Surrogate-model predictions

estimated r2SCAN+rVV10 run on D03 LaMg3 (110)/cubic SrN2O6 (110) (remark: this method failed a lab check: work of separation) finished: work of separation W_sep = 2.59 J/m2